Neural-network predictions for possibly hypothetical materials (not calculations):

## Ga$_{3}$Zr/HfO$_{2}$ stack
ML-r²SCAN results
remark: a learned potential made the glass
unrelaxed work of separation: 1.1 J/m²

## crystalline HfWC$_{2}$/HfO$_{2}$ stack
ML-r²SCAN results
remark: a learned potential made the glass
unrelaxed work of separation: 2.1 J/m²

## Si$_{3}$Pb/HfO$_{2}$ stack
ML-r²SCAN results
remark: a learned potential made the glass
unrelaxed work of separation: 1.1 J/m²

## Pb$_{3}$Ru/HfO$_{2}$ stack
ML-r²SCAN results
remark: a learned potential made the glass
unrelaxed work of separation: 0.2 J/m²

## Pt$_{3}$Co/Al$_{2}$O$_{3}$ stack
ML-r²SCAN results
remark: a learned potential made the glass
unrelaxed work of separation: 1.3 J/m²

## Sr$_{3}$Hf/ZrO$_{2}$ stack
ML-r²SCAN results
remark: a learned potential made the glass
unrelaxed work of separation: 3.3 J/m²

## BiOs/SiO$_{2}$ stack
ML-r²SCAN results
remark: a learned potential made the glass
unrelaxed work of separation: 0.0 J/m²

## Au$_{3}$Mn/Al$_{2}$O$_{3}$ stack
ML-r²SCAN results
remark: a learned potential made the glass
unrelaxed work of separation: 0.7 J/m²

## InRu on amorphous ZrO2 with 2 O/nm² between them
ML-r²SCAN results
remark: a learned potential made the glass
unrelaxed work of separation: 1.5 J/m²

## CoLu on amorphous HfO2
ML-r²SCAN results
remark: a learned potential made the glass
unrelaxed work of separation: 3.4 J/m²

## Ti$_{3}$Ba/HfSiO$_{4}$ stack
ML-r²SCAN results
remark: a learned potential made the glass
unrelaxed work of separation: 2.3 J/m²

## crystalline W$_{3}$Nb/HfO$_{2}$ stack, with 2 interfacial O atoms per nm²
ML-r²SCAN results
remark: a learned potential made the glass
unrelaxed work of separation: 3.2 J/m²

## Tl3Hf on amorphous ZrO2 with 7 O/nm² between them
ML-r²SCAN results
remark: a learned potential made the glass
unrelaxed work of separation: 3.4 J/m²

## crystalline CoSc/ZrO$_{2}$ stack
ML-r²SCAN results
remark: a learned potential made the glass
unrelaxed work of separation: 4.5 J/m²

## crystalline Ir$_{3}$Zn/ZrO$_{2}$ stack, with 2 interfacial O atoms per nm²
ML-r²SCAN results
remark: a learned potential made the glass
unrelaxed work of separation: 1.9 J/m²

## Mn$_{3}$Al/SiO$_{2}$ stack
ML-r²SCAN results
remark: a learned potential made the glass
unrelaxed work of separation: 0.8 J/m²